tetragonal Ge1 S4 Zn2 (I-42m, #121), temperature: 300 | ML-r²SCAN | mean lattice thermal conductivity with one isotope of each element at 300 K by the Boltzmann equation in r2SCAN: 12.8 W/(m K)
monoclinic ordered ZnIn3SnAs0.5P4.5 (C2, #5), temperature: 300 | ML-r2SCAN+rVV10 | mean lattice thermal conductivity with one isotope of each element at 300 K by the Boltzmann equation in r2SCAN: 29.9 W/(m K)
monoclinic Be1 Ga4 Mg3 S10 (C2, #5), T = 300 K | ML-r²SCAN | isotopically pure lattice thermal conductivity: 9.4 W/(m K)
orthorhombic Ag2 Na4 Se6 Sn3 Te6 Zn3 (Immm, #71) | ML-r2SCAN+rVV10 | mean lattice thermal conductivity with one isotope of each element at 300 K by the Boltzmann equation in r2SCAN: 0.47 W/(m K)
SrPb(SO3)2 (P21/c) | ML-r²SCAN | mean lattice thermal conductivity with one isotope of each element at 300 K by the Boltzmann equation in r2SCAN: 0.87 W/(m K)
orthorhombic Ba2 Gd1 In1 Se5 (Cmc21, #36), T = 300 K | ML-r2SCAN+rVV10 | isotopically pure lattice thermal conductivity: 1.74 W/(m K)
HgV2O6 (Pbca), temperature: 300 | ML-r²SCAN | mean lattice thermal conductivity with one isotope of each element at 300 K by the Boltzmann equation in r2SCAN: 2.05 W/(m K)
LaGdSnGe2IrO12 (P21/c), at 300 K | ML-r²SCAN | isotopically pure lattice thermal conductivity: 3.9 W/(m K)
Ca2ScAlSe5 (Cmc21), at 300 K | ML-r²SCAN | isotopically pure lattice thermal conductivity: 1.41 W/(m K)
AgZnAuSiS4 (I-4), temperature: 300 | ML-r2SCAN+rVV10 | mean lattice thermal conductivity with one isotope of each element at 300 K by the Boltzmann equation in r2SCAN: 0.49 W/(m K)
Ag2ZnGeSe4 (I-4), temperature: 300 | ML-r²SCAN | mean lattice thermal conductivity with one isotope of each element at 300 K by the Boltzmann equation in r2SCAN: 0.54 W/(m K)
trigonal ordered K1.5Na0.5TeO3 (P-3, #147), T = 300 K | ML-r2SCAN+U | isotopically pure lattice thermal conductivity: 0.93 W/(m K)
tetragonal As2 Be2 Se1 Si1 (I-4m2, #119), temperature: 300 | ML-r2SCAN+rVV10 | mean lattice thermal conductivity with one isotope of each element at 300 K by the Boltzmann equation in r2SCAN: 123 W/(m K)
tetragonal Be1 O6 V2 (I41/acd, #142), T = 300 K | ML-r²SCAN | isotopically pure lattice thermal conductivity: 2.60 W/(m K)
monoclinic P1 S2 Sb1 Se1 (P21/c, #14), T = 300 K | ML-r2SCAN+rVV10 | isotopically pure lattice thermal conductivity: 1.33 W/(m K)
cubic ordered Mg2.25Cd0.75BeTe4 (P-43m, #215), T = 300 K | ML-r²SCAN | isotopically pure lattice thermal conductivity: 6.0 W/(m K)